According to ML-r2SCAN, Y3AuIn8 (R3m) has an absorption cross section per unit volume of a small sphere in water from 400 to 700 nm of 12 μm²/μm³.

According to ML-r2SCAN, Ba2LaAu (P4mm) has an absorption cross section per unit volume of a small sphere in water from 400 to 700 nm of 38 μm²/μm³.

According to ML-r2SCAN, Al1 Mo4 Nb5 (P4/mmm, No. 123) has an absorption cross section per unit volume of a small sphere in water from 400 to 700 nm of 10 μm²/μm³.

According to ML-r2SCAN, Ba3 Ge2 Pt4 (C2/m, No. 12) has an absorption cross section per unit volume of a small sphere in water from 400 to 700 nm of 20 μm²/μm³.